Throughout this document, values are a machine-learned model's estimates of what the named functional would produce, not calculations or measurements. Some random noise has been added.

Method: surrogate r2SCAN+rVV10; property: relaxed work of separation (cost per unit area of detaching the film, with the impurity on the more favourable face); structure: the Au(111)-on-rutile-structured SnO<sub>2</sub>(110) interface carrying Cl at an areal density of 9.3 nm^-2 (remark: this method failed a lab check: a work of adhesion's change between two substrates); value: 0.73 J/m².
The surrogate HSE06 data give the binding energy (positive if they attract) (between neutral defects) for a Niᵢ-Hf_Al pair in theta-alumina as 0.9 eV.
For substitutional Li next to substitutional Fe in diamond cubic Si (Fd-3m), the binding energy of the complex (positive means attraction) for neutral defects at the surrogate HSE06 level of theory is 1.5 eV.
Density functional theory with surrogate HSE06 puts the binding energy of the complex (neutral defects, positive means attraction) for a vacancy of Hf next to Br on O's site in monoclinic HfO2 (P21/c) at 6.9 eV.
The surrogate HSE06 value of the E_bind for neutral pair from neutral constituents (positive = bound) for Na at an interstitial site neighboring a vanadium dopant on a Hf site in m-hafnium(IV) oxide is 1.5 eV.
Surrogate HSE06 | a substitutional Se impurity at the O site next to Cu at an interstitial site (Se_O–Cu_i) in rutile titania | pairing energy (neutral pair from neutral constituents, positive means attraction) | -0.2 eV
With the surrogate r2SCAN+rVV10 functional, the work of separation after relaxation for a film of TiN(001) on ilmenite-structured MgTiO<sub>3</sub>(10-14) with H at 1/2 monolayer coverage at the interface (remark: this method failed a lab check: a work of adhesion's change between two substrates) works out to 0.6 J/m².
For the vacancy-dopant cluster B2Si2V in diamond-cubic germanium, the cluster binding energy (isolated neutral vacancy and dopants minus the neutral cluster) at the surrogate HSE06 level of theory is -0.1 eV.
Question: For the interface between Zn(0001) and C-terminated tungsten carbide-structured WC(0001) containing 0.78 ML of N (remark: not checked against measurements), what is the work of separation (relaxed separated slabs minus the joined interface, per unit area, with the impurity on its preferred side) in surrogate r²SCAN? Answer: 2.03 J/m².
We consider a nearest-neighbor Pt_Si–Ru_Si pair in zinc-blende Si0.5Ge0.5 (compositionally ordered alloy), for which the surrogate HSE06 E_b (neutral pair from neutral constituents, energy cost of separating the pair) is 0.3 eV.
With surrogate HSE06, the binding energy (positive if they attract) (between neutral defects) for a defect pair of hafnium at an interstitial site and an yttrium-on-zirconium substitution in ZrSiO4 (I41/amd) is 6.2 eV.
Note that the surrogate HSE06 binding energy (positive if they attract) (between neutral defects) for the Nb(i)-Y(Ti) associate in rutile (TiO2) is 3.5 eV.
Checked the surrogate HSE06 interstitial-to-cluster binding energy for a single H interstitial bound to the vacancy-centred Mg4V cluster in diamond cubic Si (remark: all defects neutral) and got 2.51 eV.
Q: What is the surrogate HSE06 E<sub>bind</sub> (energy cost of separating the pair) for neutral pair from neutral constituents for the Ru–Bi complex (Ru<sub>i</sub>–Bi<sub>S</sub>) in cubic ZnS? A: 3.15 eV.
The relaxed work of separation (cost per unit area of detaching the film, with the impurity on the more favourable face) for Ag(001) on Ga<sub>2</sub>O<sub>3</sub>(100) (β-gallia type) with 1.0e15 atoms/cm² of Ti where the two meet (remark: this method failed a lab check: a work of adhesion's change between two substrates), according to surrogate r2SCAN+rVV10, is 2.00 J/m².
The surrogate HSE06 complex binding energy (neutral defects, energy cost of separating the pair) for the Cr-Be pair (Cr_{i}–Be_{Zr}) in HZO (Pc, alloy with ordered site occupancy) is 6.6 eV.
In the surrogate r²SCAN description of an interface between NbAu<sub>2</sub> (relaxed from COD 1510446) and Si(111) containing interstitial Cl (remark: an idealized interface), the segregation energy per dopant atom is -3.76 eV.
